Estimates from a network trained on simulations for real and hypothetical materials (not simulated directly).

ML-r²SCAN+U run on CaYIn2Ni3O10 (I4/mmm) finished: ΔEf = -1.9 eV atom⁻¹
ML-r²SCAN with HSE06's shift run on Te0.75Ta0.16Sc0.09O2.035 glass (remark: a learned potential made the glass; this method failed a lab check) finished: estimated band gap energy by the Tauc method = 3.7 eV
an ML model of the study of a defect (r²SCAN, against HSE06's band edges, with one trapped carrier's self-interaction removed) run on GaAl3P4 (P-43m), Fe on Al's site (remark: further charges may be stable) finished: energy of formation of the defect with the Fermi energy at the gap centre, in the growth limit that favours it = 1.5 eV
ML-r2SCAN meta-GGA run on Cr2Mo (Cmcm) finished: plasma frequency ωp = 4.1 eV